Machine-learning estimates, not calculations

According to surrogate HSE06, a defect pair of an interstitial vanadium atom and an oxygen-on-silicon antisite in low quartz (SiO2) (remark: shallow levels aren't counted) has a transition level above valence band (+2/+1) of 1.15 eV. At the ML-HSE06 level, the potassium-indium pair (K_Ga–In_Ga) in wurtzite GaN (remark: shallow levels aren't counted) shows a transition level above valence band (+1/0) of 0.36 eV. At the ML-HSE06 level, the nickel-rhenium pair (Ni_i–Re_Hf) in monoclinic HfO2 (remark: shallow levels aren't counted) shows a transition level above valence band (+3/+2) of 2.34 eV. According to ML-predicted HSE06, Ga on Zr's site next to Sb on Zr's site in monoclinic ZrO2 [P21/c] (remark: shallow levels aren't counted) has a transition level above valence band (+1/0) of 0.6 eV. According to ML-estimated HSE06, Mn on Al's site next to a vacancy of O in alpha-Al2O3 [R-3c] (remark: shallow levels aren't counted) has a transition level above valence band (-2/-3) of 8.1 eV.